Estimates for ideal, clean interfaces

{"formula": "P63/mmc CrSb(10-10) on Pm-3m UO3(100)", "xc": "ML-predicted r2SCAN+rVV10", "remark": "this method failed a lab check: work of separation", "work of separation W_sep [J m-2]": 1.2}